Compound, Symmetry, Theory, Interband contribution to ε_2 at 1 eV
Ti2CuZn3, P63/mmc, ML-r2SCAN, 37.2